Estimated by a model fitted to DFT

When the rutile RuO2(110)/chalcopyrite-type CuPN2(101) interface is calculated with estimated r²SCAN+rVV10 (remark: this method failed a lab check: work of separation), the work of separation is 1.22 J/m². We ran estimated r²SCAN+rVV10 on the hexagonal Be(0001)/cubic CoSi2(111) interface and found that its work of separation is 2.79 J/m². When the fcc Cu(100)/columbite CaNb2O6(010) interface is calculated with estimated r²SCAN+rVV10 (remark: this method failed a lab check: work of separation), the work of separation is 1.01 J/m². When Sr-terminated SrZrO3(101) with a Ru(0001) overlayer is calculated with estimated r²SCAN+rVV10 (remark: this method failed a lab check: a work of adhesion's change between two substrates), the work of separation is 1.03 J/m². When the tetragonal ZrO2(001)/cubic Sc4C3(100) interface is calculated with estimated r²SCAN+rVV10, the work of separation is 1.97 J/m². When the tetragonal WB(001)/trigonal Sb2Te(0001) interface is calculated with estimated r²SCAN+rVV10, the work of separation is 1.23 J/m². We ran estimated r²SCAN+rVV10 on the hexagonal Co(0001)/tetragonal Sm2O2Te(101) interface (remark: this method failed a lab check: work of separation) and found that its work of separation is 1.45 J/m². When ZrSi(111) with a Ru(0001) overlayer is calculated with estimated r²SCAN+rVV10 (remark: this method has passed no lab check, and failed one on pairs that react), the work of separation is 4.08 J/m². We ran estimated r²SCAN+rVV10 on the rhombohedral Ti5Al2C3(0001)/cubic ZrB12(110) interface and found that its work of separation is 5.53 J/m². When P6/mmm ScB2(11-20) on Pmc21 AlGaN2(100) [wurtzite (11-20)] is calculated with estimated r²SCAN+rVV10 (remark: this method failed a lab check: work of separation), the work of separation is 3.03 J/m². We ran estimated r²SCAN+rVV10 on P63/mmc NiSb(10-11) on P-3m1 PdTe2(0001) and found that its work of separation is 1.54 J/m². When Cmcm LaRh(001) on P63/mmc ScTe(10-11) is calculated with estimated r²SCAN+rVV10, the work of separation is 1.85 J/m². When the hexagonal SrPd5(10-10)/bcc W(100) interface is calculated with estimated r²SCAN+rVV10, the work of separation is 5.02 J/m². We ran estimated r²SCAN+rVV10 on the orthorhombic ScGe2(021)/fcc Au(110) interface and found that its work of separation is 2.35 J/m². When P3m1 CuScS2(11-20) on Pnma SrZnO2(001) is calculated with estimated r²SCAN+rVV10, the work of separation is 1.84 J/m². When the tetragonal CuGaS2(110)/pyrochlore Ca2Nb2O7(110) interface is calculated with estimated r²SCAN+rVV10, the work of separation is 0.7 J/m². We ran estimated r²SCAN+rVV10 on the orthorhombic VB(010)/orthorhombic IrGe(001) interface and found that its work of separation is 4.65 J/m². We ran estimated r²SCAN+rVV10 on the rhombohedral MoB2(01-12)/orthorhombic OsAs2(010) interface (remark: this method failed a lab check: work of separation) and found that its work of separation is 2.31 J/m². We ran estimated r²SCAN+rVV10 on the trigonal La2O3(0001)/orthorhombic Ba2ZnSb2(110) interface and found that its work of separation is 0.55 J/m². When Cmcm ScGe2(010) on Fm-3m ErAs(100) is calculated with estimated r²SCAN+rVV10, the work of separation is 1.48 J/m². We ran estimated r²SCAN+rVV10 on AlF3(01−12) with a Tl(0001) overlayer (remark: this method failed a lab check: a work of adhesion's change between two substrates) and found that its work of separation is 0.31 J/m². We ran estimated r²SCAN+rVV10 on Pnna BiTaO4(010) on Fd-3m ZnAl2O4(111) and found that its work of separation is 2.56 J/m². When F-43m BeSe(111)A on P-3m1 La2O2Se(0001) is calculated with estimated r²SCAN+rVV10, the work of separation is 1.56 J/m². When Fd-3m YRh2(100) on R-3m SrCN2(01-12) is calculated with estimated r²SCAN+rVV10 (remark: this method failed a lab check: work of separation), the work of separation is 1.3 J/m². When TiAl-terminated Ti3AlC(001) with a NiAl(110) overlayer is calculated with estimated r²SCAN+rVV10 (remark: this method has passed no lab check, and failed one on pairs that react), the work of separation is 3.03 J/m². When the orthorhombic IrGe(001)/oP10-CrB4(100) interface is calculated with estimated r²SCAN+rVV10, the work of separation is 3.89 J/m². We ran estimated r²SCAN+rVV10 on AgMg(110) on Ta-ended TaN(0001) (tungsten carbide structure) (remark: this method has passed no lab check, and failed one on pairs that react) and found that its work of separation is 3.53 J/m². When Fd-3m YRh2(111) on Cmcm Pd3S(001) is calculated with estimated r²SCAN+rVV10, the work of separation is 3.76 J/m². We ran estimated r²SCAN+rVV10 on the hexagonal WN(0001)/α-SnWO4(010) interface (remark: this method failed a lab check: work of separation) and found that its work of separation is 1.45 J/m². We ran estimated r²SCAN+rVV10 on P4/mmm FePt(101) on P-3m1 Pr2O2Se(0001) (remark: this method failed a lab check: work of separation) and found that its work of separation is 1.47 J/m². When P63/mmc Pt2B(10-10) on P63/mmc Os(10-10) is calculated with estimated r²SCAN+rVV10, the work of separation is 4.42 J/m². When Cmcm ZrGe2(021) on P6/mmm YGa2(0001) is calculated with estimated r²SCAN+rVV10, the work of separation is 2.63 J/m².